Within ML-hybrid DFT (HSE06), Fe4Mg4NiO11 (#167) is found to have a high-frequency dielectric constant ε_∞ of 4.28.
Within ML-r²SCAN and r²SCAN+rVV10, Ca4OCl6 (P63mc) is found to have a high-frequency dielectric constant ε_∞ of 3.13.
Li2N3Ta (#12) was studied in ML-DFT (r2SCAN), where its high-frequency dielectric constant ε_∞ equals 7.90.
Within ML-hybrid DFT (HSE06), BaBiClO2 (#2) is found to have a high-frequency dielectric constant ε_∞ of 3.60.
F6KNi (#148) was studied in ML-hybrid DFT (HSE06), where its high-frequency dielectric constant ε_∞ equals 2.61.
Within ML-DFT (r2SCAN), Cu3Fe2O6 (#229) is found to have a high-frequency dielectric constant ε_∞ of 7.23.
Within ML-hybrid DFT (HSE06), F12GaMn2Na5 (#2) is found to have a high-frequency dielectric constant ε_∞ of 2.00.
Within ML-DFT (r2SCAN), AsBa2HO4 (#69) is found to have a high-frequency dielectric constant ε_∞ of 3.26.